# Learned estimates of DFT results for materials that may not exist

When 2L-TiGeTe is calculated with ML-r2SCAN+rVV10 (remark: this method failed a lab check), the W_sep is 0.462 J/m2.
When Li2SeO4 (space group P21/c) is calculated with ML-DFT (r2SCAN), the high-frequency dielectric constant ε∞ (r2SCAN) is 2.45.
We ran an ML model of the study of adsorption in HSE06+D4 (starting from r2SCAN+rVV10's structures) on the (001) V5CrGa2 surface (space group I4/mmm) and found that its ΔE_O* (HSE06+D4) is -2.68 eV.
When amorphous Si89Lu11 oxide is calculated with ML-DFT (r2SCAN) (remark: a learned potential made the glass), the static dielectric constant ε0 is 4.68.
We ran ML-DFT (r2SCAN) on a dinickel phosphide/N-terminated diamond(110) stack and found that its interface energy is 5.00 J/m2.
When the lanthanum yttrium oxide (100) (Pnma)/AgYTe2(100) (P-421m) heterojunction, lattice match 3 is calculated with ML-r2SCAN+rVV10 with HSE06 band edges, the valence band offset Ev(LaYO3) − Ev(AgYTe2) is -2.74 eV.
We ran an ML model of a dielectric-dependent hybrid with spin–orbit coupling on the junction between β-In0.25Al0.75GaO3 and β-Ga1.5Al0.5O3 on a (−201) β-Al1.25In0.5Ga0.25O3 substrate (remark: this method failed a lab check) and found that its conduction band offset Ec(β-Al0.5Ga1.5O3) − Ec(β-Al0.75In0.25GaO3) is -0.22 eV.
We ran ML-r2SCAN+rVV10 on monolayer zirconium triselenide contacted by zirconium ditelluride and found that its energy per unit area to separate the interface into unrelaxed slabs is 0.28 J/m2.
We ran ML-r2SCAN with HSE06 band edges on ScCo on Ga2AsSb(001) (remark: this method failed a lab check) and found that its n-type SBH is -0.12 eV.
We ran ML-r2SCAN+rVV10 with HSE06 band edges on the Rb2HgO2(101) (I4/mmm)/tungsten diselenide (0001) (P63/mmc) heterojunction and found that its valence band offset Ev(Rb2HgO2) − Ev(WSe2) is 0.33 eV.
When the AlGaN2(010) (Pmc21) [wurtzite (10-10)]/BaPdS2(110) (Cmcm) heterojunction, lattice match 2 is calculated with ML-r2SCAN+rVV10 with HSE06 band edges, the valence band offset Ev(AlGaN2) − Ev(BaPdS2) is -1.16 eV.
When Ra2PbS3 (space group Cmcm) is calculated with ML-r2SCAN+rVV10, the electron effective mass m* is 0.42 mₑ.
We ran ML-r2SCAN+rVV10 on niobium diselenide (0001) (P63/mmc) on a gadolinium scandate (001) (Pnma) substrate (remark: this method failed a lab check) and found that its ideal work of separation is 0.53 J/m2.
When Cr incorporated on the Ga sublattice in CdGaAsPO3 (space group Cc) is calculated with ML-hybrid DFT (HSE06) (remark: further charges may be stable), the acceptor ionization energy (0/−1) is 1.97 eV.
When the titanium aluminide (101)/cubic perovskite-type strontium molybdate(IV) (110) interface is calculated with ML-r2SCAN+rVV10 (remark: this method failed a lab check), the ideal work of separation is 2.72 J/m2.
We ran an ML model of the study of a defect (r2SCAN, against HSE06's band edges) on F incorporated on the O sublattice in Ba7SrSn8O24 (space group I4mm) (remark: further charges may be stable) and found that its defect formation energy at mid-gap under the most favorable growth conditions is -0.89 eV.